an ML model of the study of adsorption in HSE06+D4 (starting from r2SCAN's structures) predicts that the AsCdNi2 (011) surface (Pmma) has an E_ads of CO (HSE06+D4) of -1.81 eV.
ML-RPBE gives the Ir2La2O (010) surface (Immm) an adsorption energy of atomic oxygen at the GGA-RPBE level of -1.11 eV.
ML-RPBE predicts that the Cu3Au-type HfIr3 (111) surface has a DFT-RPBE NH2 adsorption energy of -0.46 eV.
ML-r²SCAN gives the Se3Y5 (11-22) surface (P63/mcm) an E_ads(H) from r2SCAN of -1.24 eV.